Estimates for ideal, clean interfaces

| Crystal | Theory | Remark | Work of separation [J/m²] |
|---|---|---|---|
| Fe2B(101) on a MoC(10-10) substrate | ML-predicted r2SCAN+rVV10 | - | 4.57 |
| Ti3AlC2(0001) on a ZnSe(111)A substrate | ML-predicted r2SCAN+rVV10 | this method failed a lab check: work of separation | 2.64 |
| ZrMo2(110) on a RbLaS2(0001) substrate | ML-predicted r2SCAN+rVV10 | this method failed a lab check: work of separation | 0.41 |
| R-3c LaAlO3(01-12) on Fm-3m CdO(100) | ML-predicted r2SCAN+rVV10 | - | 0.93 |
| Ag(001)/FeB-structured HfSi(210) | ML-predicted r2SCAN+rVV10 | this method has passed no lab check, and failed one on pairs that react | 2.22 |
| Fm-3m HgF2(100) on Fd-3m Ge(110) | ML-predicted r2SCAN+rVV10 | - | 2.39 |
| La(001)/Mo-ended A15-structured Mo3Si(110) | ML-predicted r2SCAN+rVV10 | this method has passed no lab check, and failed one on pairs that react | 3.17 |
| Pt2Si(100) on a Ti2O(0001) substrate | ML-predicted r2SCAN+rVV10 | - | 4.79 |
| Zr3GeO8(101) on a Ca2GeO4(010) substrate | ML-predicted r2SCAN+rVV10 | - | 2.17 |
| Fd-3m YPt2(100) on I41/amd YSi2(001) | ML-predicted r2SCAN+rVV10 | - | 3.5 |
| Ce(111)/TiO2-ended cubic perovskite-structured BaTiO3(001) | ML-predicted r2SCAN+rVV10 | this method failed a lab check: a work of adhesion's change between two substrates | 2.92 |
| Zr(0001) on a NiGe(101) substrate | ML-predicted r2SCAN+rVV10 | - | 3.77 |
| I4/mmm WSi2(101) on P4/nmm PbClF(001) | ML-predicted r2SCAN+rVV10 | this method failed a lab check: work of separation | 0.3 |
| trigonal Si3N4(10-10) on a BaB2Se6(001) substrate | ML-predicted r2SCAN+rVV10 | - | 0.72 |
| Ni3Sn4(001) on a FeRh(110) substrate | ML-predicted r2SCAN+rVV10 | - | 3.02 |
| PtO2(100) on a FeSi(110) substrate | ML-predicted r2SCAN+rVV10 | - | 4.12 |
| Pb2O3(100) on a CdTe(110) substrate | ML-predicted r2SCAN+rVV10 | - | 0.49 |
| TiSi2(010) [Fddd] on a Ta2C(0001) substrate | ML-predicted r2SCAN+rVV10 | - | 4.41 |
| ScAl3(100) on a KNdTe2(10-11) substrate | ML-predicted r2SCAN+rVV10 | this method failed a lab check: work of separation | 0.57 |
| TiB(001) on a K2O(110) substrate | ML-predicted r2SCAN+rVV10 | this method failed a lab check: work of separation | 2.03 |
| CoSn2(100) on a Ga(111) substrate | ML-predicted r2SCAN+rVV10 | - | 1.52 |
| TiSi2(001) [Fddd] on a CdTe(111)B substrate | ML-predicted r2SCAN+rVV10 | this method failed a lab check: work of separation | 1.24 |
| Fm-3m NdSe(100) on Cmcm FeAl6(001) | ML-predicted r2SCAN+rVV10 | - | 1.46 |
| R-3m Bi(01-12) on Im-3m Nb(100) | ML-predicted r2SCAN+rVV10 | - | 2.97 |
| Fd-3m YNi2(100) on I4/mcm Ni2B(211) | ML-predicted r2SCAN+rVV10 | - | 3.68 |
| La(111) on N-ended TaN(10−12) (tungsten carbide structure) | ML-predicted r2SCAN+rVV10 | this method has passed no lab check, and failed one on pairs that react | 3.26 |
| FeNi(001) on a Sr4As2O(001) substrate | ML-predicted r2SCAN+rVV10 | this method failed a lab check: work of separation | 1.18 |
| Os(0001) on NaTaO3(120) (orthorhombic perovskite structure) | ML-predicted r2SCAN+rVV10 | this method failed a lab check: a work of adhesion's change between two substrates | 1.1 |
| P-3m1 SnSe2(0001) on Pbam Pb3O4(100) | ML-predicted r2SCAN+rVV10 | - | 0.24 |
| Fm-3m Ag(110) on Cmcm ScSi(010) | ML-predicted r2SCAN+rVV10 | - | 2.29 |
| Pm-3m ThRh3(110) on P63/mmc Mg(10-11) | ML-predicted r2SCAN+rVV10 | - | 3.58 |
| hexagonal CdS(0001)A on a LiI(111) substrate | ML-predicted r2SCAN+rVV10 | - | 0.87 |